At the ML-r²SCAN level, Ce4CoSi12Ni7 (R-3) shows a shear modulus of 84 GPa.
According to ML-r2SCAN+rVV10, ZnIn4As4Se (R3m) has a shear modulus of 27.9 GPa.
At the ML-r²SCAN level, Cu2TeS3 (Cc) shows a shear modulus of 23.0 GPa.
At the ML-r²SCAN level, WMn2B4 (Immm) shows a shear modulus of 207 GPa.
At the ML-r²SCAN level, HfRh2Sn (P4/mmm) shows a shear modulus of 57 GPa.
According to ML-r²SCAN, Cs2K4AlH9 (P21/c) has a shear modulus of 9.7 GPa.
According to ML-r2SCAN+rVV10, AuLaF8 (P-1) has a shear modulus of 14.6 GPa.
At the ML-r²SCAN level, Sr2Cu4Sb3As (P-4m2) shows a shear modulus of 24.3 GPa.
According to ML-r²SCAN, TiWMoCr (C2/m) has a shear modulus of 80 GPa.
At the ML-r2SCAN+rVV10 level, LiIn4Ga4Mo4C16 (R-3m) shows a shear modulus of 81 GPa.
At the ML-r²SCAN level, Ti4Al2V6Re3Os3 (I4mm) shows a shear modulus of 113 GPa.
According to ML-r²SCAN, La5ThRe10IrAu (P212121) has a shear modulus of 39.2 GPa.